# Properties predicted by machine learning (not simulated directly)

Compound, Space group, System, Method, Result
As3Re2Pd, "P4/mmm, tetragonal", (111) face, ML-RPBE, DFT-RPBE OH adsorption energy -0.10 eV
SrAl2In5, Immm, (103) surface, ML-RPBE, DFT (RPBE) adsorption energy for N* -0.26 eV
ThNbN3, "Cmcm, orthorhombic", (023) face, ML-r²SCAN, DFT-r2SCAN adsorption energy of atomic sulfur -1.22 eV
Ni3Pt2, "P4/mmm, tetragonal", (001) face, ML-RPBE, DFT-RPBE NH2 adsorption energy 0.27 eV
CaMnB4, Cmmm, (081) surface, ML-r²SCAN, DFT-r2SCAN adsorption energy of atomic hydrogen -1.25 eV
MgZrTa, Cmme, (011) surface, ML-r²SCAN, DFT-r2SCAN adsorption energy of atomic hydrogen -0.94 eV
Cs3Na2F6, I4/mmm, (001) surface, an ML model of the study of adsorption in HSE06 (starting from r²SCAN's structures), E_ads(H) from HSE06 -1.83 eV
MnPd4AlB2, P-3m1, (11-22) surface, "ML-BEEF-vdW, on RPBE's structures", "ΔE_ads of H* (DFT, BEEF-vdW) -0.24 eV"
CuZn2GaTe4, "Pc, monoclinic", (100) face, an ML model of the study of adsorption in HSE06+D4 (starting from r²SCAN+D4's structures), HSE06-D4 adsorption energy of CO -0.45 eV
SiGeSbPd8, "R3m, rhombohedral", (11-20) face, ML-r²SCAN, DFT-r2SCAN adsorption energy of atomic oxygen 0.39 eV
Au3GaSb, P21/m, (001) surface, ML-RPBE, DFT (RPBE) adsorption energy for N* 1.98 eV
Ti3RbC, "Pm-3m, cubic", (100) face, ML-RPBE, DFT-RPBE CO adsorption energy -3.07 eV
YPd2Al, Fm-3m, (110) surface, ML-RPBE, DFT-RPBE NH2 adsorption energy -0.61 eV
Zr2Ir2In, "P4/mbm, tetragonal", (201) face, ML-r²SCAN, r2SCAN-calculated adsorption energy E_ads for HCOO -3.03 eV
Pa2CrGa3Te4Se6, "C2/m, monoclinic", (001) face, an ML model of the study of adsorption in HSE06 (starting from r²SCAN's structures), E_ads(N) from HSE06 1.36 eV
SrMn2Ga4, "Pnma, orthorhombic", (100) face, ML-r²SCAN, DFT-r2SCAN adsorption energy of atomic hydrogen -0.36 eV
Zr15Al4Ge11, "P6/mmm, hexagonal", (11-22) face, ML-RPBE, DFT (RPBE) adsorption energy for O* -2.58 eV
Nb3Al2C, "P4132, cubic", (110) face, an ML model of the study of adsorption in HSE06+D4 (starting from r²SCAN's structures), HSE06+D4 adsorption energy of nitrogen -1.83 eV
Zn3Ag2, "P-6m2, hexagonal", (0001) face, ML-r²SCAN, DFT-r2SCAN adsorption energy of atomic hydrogen 0.29 eV
Fe3Mn, Pm-3n, (100) surface, "ML-BEEF-vdW, on RPBE's structures", "ΔE_ads of H* (DFT, BEEF-vdW) -0.55 eV"
Mg7Sb8, "P-1, triclinic", (12-1) face, an ML model of the study of adsorption in HSE06+D4 (starting from r²SCAN's structures), HSE06-D4 adsorption energy of CO -0.48 eV
LaPdCu2, "Cmmm, orthorhombic", (131) face, ML-RPBE, DFT (RPBE) adsorption energy for H* -0.41 eV
Ti2VMo3PtRh5, "P3, trigonal", (10-11) face, an ML model of the study of adsorption in HSE06 (starting from r²SCAN's structures), HSE06 adsorption energy of OH -1.54 eV
TiCr2Bi6C3N2, "P-6m2, hexagonal", (10-10) face, ML-RPBE, DFT (RPBE) adsorption energy for N* 0.66 eV